Surrogate-model predictions

Calculations on P42/mnm RuO2(100) on Pnma SnSe(100) with surrogate r²SCAN+rVV10 (remark: this method failed a lab check: work of separation) yield a work of separation of 0.93 J/m². With surrogate r²SCAN+rVV10, we obtain for cubic AlP(110) deposited on monoclinic Ca3WO6(010) a work of separation of 1.99 J/m². Calculations on Pm-3n Nb3Sn(111) on Fm-3m NbN(100) with surrogate r²SCAN+rVV10 yield a work of separation of 2.73 J/m². Calculations on R-3m NaInS2(10-14) on Pa-3 PtAs2(100) with surrogate r²SCAN+rVV10 yield a work of separation of 0.59 J/m². With surrogate r²SCAN+rVV10, we obtain for I41/amd ScPO4(110) on I41/amd YPO4(110) a work of separation of 1.17 J/m². Calculations on tetragonal NbIr(110) deposited on cubic Ba3SnO(110) with surrogate r²SCAN+rVV10 yield a work of separation of 1.63 J/m². With surrogate r²SCAN+rVV10, we obtain for TaN(10-10) [P-6m2] deposited on cubic YB6(111) a work of separation of 1.71 J/m². With surrogate r²SCAN+rVV10, we obtain for cubic NiSi2(110) deposited on rhombohedral Bi3Se4(0001) a work of separation of 0.39 J/m².